Throughout this document, values are a machine-learned model's estimates of what the named functional would produce, not calculations or measurements. Some random noise has been added.

[ML-estimated r2SCAN] The energy of segregation (dopant at the optimal interface site minus dopant in the semiconductor) for Al at a site normally held by Si at the interface that Si(100) forms with Rh₂Ge (Co2Si type) (remark: an idealized interface) is about -1.8 eV.
For a defect pair of an Au interstitial and a substitutional S impurity (Au_i–S_Si) in diamond cubic Si (#227), the binding energy (positive if they attract) (between neutral defects) at the ML-estimated HSE06 level of theory is 1.42 eV.
Turning to S at an interstitial site at an interface site in the TaNi₂ (relaxed from COD 1522278)/SiGe(100) stack (remark: an idealized interface), the ML-estimated r2SCAN interface segregation energy amounts to about -2.16 eV.
In the case of Ca(111) in contact with Sc₂O₃(110) (bixbyite structure) across an interface containing 13.2 atoms of Si per square nanometre (remark: this method failed a lab check: a work of adhesion's change between two substrates), the separation energy per unit area (after relaxation, impurity kept on the side that minimizes the energy) from ML-estimated r2SCAN+rVV10 is 0.9 J/m^2.
ML-estimated HSE06 trap binding energy (last interstitial only, all species neutral, positive if trapped) for one Ag atom in an interstitial position bound to a dopant-vacancy complex of composition Te4V in Si: about 1.3 eV.
The table lists the ML-estimated r2SCAN dopant segregation energy for the NiSi (MnP type)/Ge(111) heterointerface hosting interstitial Ru (remark: an idealized interface) as -2.42 eV.
Going by ML-estimated r2SCAN, the segregation energy per dopant atom for an extra Fe atom between lattice sites at an interface site in the a-Lu₀.₈Ti₀.₂O₁.₆/Si(100) stack (remark: an idealized interface; a learned potential made the glass) should be 0.1 eV.
Next is Na on Si's site next to P on Si's site in zinc-blende SiGe (F-43m, an ordered alloy), where ML-estimated HSE06 puts the binding energy of the complex for neutral pair from neutral constituents (positive if bound) at 1.4 eV.
With exchange and correlation described by ML-estimated r2SCAN, the relaxed work of separation for a film of Rh(111) on Pt-terminated PtCoO₂(0001) (delafossite structure) with N at 0.43 monolayer coverage at the interface (remark: not checked against measurements) is 3.7 J/m^2.
The ML-estimated r2SCAN number for the interfacial work of separation of a layer of W(110) on a substrate of Si-terminated CoSi(111) (FeSi structure) with 8.0 atoms/nm² of B sandwiched between them (remark: not checked against measurements) is about 4.10 J/m^2.
In this work, the defect-pair binding energy for Cr at a site normally held by W as a nearest neighbour of Te on the Se sublattice in ML WSe₂ (remark: all defects neutral) at the ML-estimated HSE06 level is 0.6 eV.
